Estimated by a model fitted to DFT

ML-estimated HSE06 gives Ru on the C site next to substitutional Sn on the C sublattice in cubic diamond (C) (remark: shallow levels aren't counted) a location of ε(+1/0) above the valence band edge of 2.87 eV.

ML-estimated HSE06 predicts that the nearest-neighbour configuration of one Sc atom in place of a host Sn atom and Sc on the Sn sublattice in litharge-type SnO (remark: shallow levels aren't counted) has a transition level above valence band (0/-2) of 0.59 eV.

ML-estimated HSE06 predicts that In on Ga's site next to Sb on Ga's site in wurtzite GaN has a binding energy (positive if they attract) (Fermi level at the conduction band's bottom) of -0.01 eV.

ML-predicted HSE06 predicts that the nearest-neighbour configuration of In occupying one B site and an interstitial Cr atom in BN (F-43m) (remark: shallow levels aren't counted) has a 0/-1 level, VBM-referenced of 5.09 eV.

ML-estimated HSE06 predicts that the Sc_Si substitutional defect next to interstitial N in 4H-SiC has a binding energy of the pair in charge state -1 of 0.58 eV.

estimated HSE06 gives W on Hf's site next to interstitial H in o-HfO2 (Pca21) a complex binding energy for total charge +3 of -0.07 eV.

ML-HSE06 predicts that one F atom in place of a host O atom adjacent to the Y_Al substitutional defect in θ-Al2O3 (C2/m) (remark: shallow levels aren't counted) has a transition level above valence band (+1/-1) of 5.66 eV.

ML-HSE06 predicts that interstitial H in the first coordination shell of substitutional Sb on the Si site in zinc-blende SiGe (F-43m) (an ordered alloy) has a binding energy (positive if they attract) (Sb_Si(+1) + H_i(-1) → Sb_Si–H_i(0)) of 0.55 eV.